Surrogate-model predictions

Compound, Method, Remark, Work of separation [J/m²]
chromium(110)/litharge-type lead(II) oxide (001) stack, ML-estimated r2SCAN+rVV10, this method failed a lab check: a work of adhesion's change between two substrates, 0.82
BaNb₄O₆(001) (P4/mmm) on top of erbium oxyselenide (011̄1) (P3̄m1), ML-estimated r2SCAN+rVV10, this method failed a lab check: work of separation, 1.06
LaCu₂(0001) (P6/mmm) on top of bismuth triiodide (0001) (R3̄), ML-estimated r2SCAN+rVV10, this method failed a lab check: work of separation, 1.58
hafnium carbide (100) (Fm3̄m) on top of YbPd(110) (Pm3̄m), ML-estimated r2SCAN+rVV10, -, 1.98
Fm-3m NaF(100) on P4/nmm PrOI(001), ML-estimated r2SCAN+rVV10, -, 0.17
ditantalum nitride (112̄1̄) (P3̄1m) on top of osmium(0001) (P6₃/mmc), ML-estimated r2SCAN+rVV10, -, 5.14
Ti₂GaC(101̄0) (P6₃/mmc) on top of tantalum phosphide (101) (I4₁md), ML-estimated r2SCAN+rVV10, -, 2.29
Cs₂PtC₂(101̄0) (P3̄m1) on top of nickel tungstate (120) (P2/c), ML-estimated r2SCAN+rVV10, -, 0.87
K₂MgH₄(001) (I4/mmm) on top of cadmium telluride (100) (F4̄3m), ML-estimated r2SCAN+rVV10, -, 0.45
Mo₃Te₄(011̄2) (R3̄) on top of V₃Sb(110) (Pm3̄n), ML-estimated r2SCAN+rVV10, -, 3.46
R-3m Sr3V2O8(0001) on Pnma LaGaO3(110), ML-estimated r2SCAN+rVV10, -, 1.36
SrGa₄(112) (I4/mmm) on top of dysprosium chloride (001) (Cmcm), ML-estimated r2SCAN+rVV10, this method failed a lab check: work of separation, 0.47